ML estimates for known or invented materials:

orthorhombic ordered Te₀.₅Se₀.₅PtRh₃ [Amm2]; ML-r²SCAN; reflectance (450 nm): 62 %